Rough figures, taken from calculations and perturbed at random.

Density functional theory with approximate r2SCAN+rVV10 with HSE06 band edges puts the ΔE_v (MoSeS relative to PtTeSe) for PtTeSe on MoSeS (remark: this method failed a lab check: barrier for holes) at -0.5 eV.
The approximate DFT-r2SCAN number for the migration energy for two-dimensional diffusion in the (0 0 1) plane of O diffusing interstitially in 4H-SiC (No. 186, q = 0) is 2.9 eV.
Entry for a hexagonal NbB₂ (101̄1)/chalcopyrite AgGaTe₂ (110) junction (remark: this method failed a lab check: work of separation): approximate r2SCAN+rVV10 ideal work of separation (W_sep) = about 1.26 J/m2.
The approximate r2SCAN with HSE06 band edges number for the Schottky barrier Φ_p of HfIr3 on InP(001) (remark: this method failed its lab check) is 1.1 eV.
Our approximate HSE06+SOC estimate of the ΔE_c (GaAs relative to AlAs) for the AlAs/GaAs interface, pseudomorphic on AlAs(110) is about -0.12 eV.
The approximate DFT-HSE06 functional places the binding energy E_b for neutral defects (positive if bound) for Al on Si's site next to S on Si's site in diamond cubic Si (Fd-3m) at about 2.3 eV.
Using approximate DFT-r2SCAN, we find that the work per unit area to separate the interface without relaxation for Ta₃Mo on a HfO₂ substrate (remark: a learned potential made the glass) is about 3.03 J/m2.
We consider the Li-C pair (Liᵢ–C_As) in GaAs, for which the approximate DFT-HSE06 binding energy E_b for Fermi energy at mid-gap (positive if bound) is 0.1 eV.
Approximate DFT-r2SCAN | Sb in place of Si at the interface of GaP on Si(001) (1.69×10¹⁴ per cm²) | ΔE (substituting for Si in Si atomic layer 7, with respect to the main interfacial site) | about 0.00 eV
For reference, the approximate r2SCAN with HSE06 band edges Schottky barrier Φ_n for a TaRh₃ contact to In₂AsP (001) (remark: this method failed its lab check) is about -0.19 eV.
The Schottky barrier Φ_n for C49-TiSi2 on Si(110), with segregated Al (remark: this method failed its lab check), according to approximate r2SCAN with HSE06 band edges, is 1.06 eV.
For Y in the Ta matrix (T = 400 K), the free energy of grain boundary segregation at the approximate DFT-r2SCAN level of theory is -1.48 eV.
When Se in a void on the film side of the a-Ti₀.₅₀(Si,Ge)0.50/Si₀.₅Ge₀.₅ interface (sample 3, site 1, coordinated by 1 Ti, 4 Ge and 4 Si) is treated with approximate r2SCAN (Ansatz, on VASP's structure, k points: 4), the segregation energy E_seg from the bulk is -1.52 eV.
